# Properties predicted by machine learning for real and hypothetical materials

We ran ML-r2SCAN on Na7CaLu2B15O30 (space group No. 155) and found that its distance to the next valence band is 0.007 eV.